Within ML-r2SCAN meta-GGA, the (10-11) surface of Y3CaSi8 (R32) is found to have a surface energy of 0.9 J/m².

Within ML-HSE06 with spin-orbit coupling where it matters, over all directions, InNaP2S7 (C2, No. 5) is found to have a mean electron mass of 1.3 electron masses.

a-Sn33Te67 was studied in ML-r2SCAN meta-GGA (remark: a learned potential made the glass), where its static dielectric constant equals 42.

Within ML-r2SCAN meta-GGA, RhCo4Zr (F-43m, No. 216) is found to have an estimated band gap of 0.0 eV.

Within ML-HSE06 hybrid DFT, Nb4Na3O7F (P63mc, No. 186) is found to have an energy of formation of -2.5 eV per atom.

ZrBi2CaS6 (P21/c, No. 14) was studied in ML-r2SCAN+rVV10, where its shear modulus equals 27 GPa.

Within ML-r2SCAN meta-GGA, La6Y11NbO28 (C2) (remark: without LO-TO splitting) is found to have a top optical phonon of 635 cm⁻¹.

Within ML-r2SCAN+U, PuInSc2O8 (Cmmm, No. 65) is found to have a hole mass of 2.2 m_e.